crystal & symmetry & theory & imaginary dielectric function ε$_{2}$ (interband only) at 3 eV \\
\hline
Sc2Pd3In2 & C2/m & ML-r²SCAN & 12 \\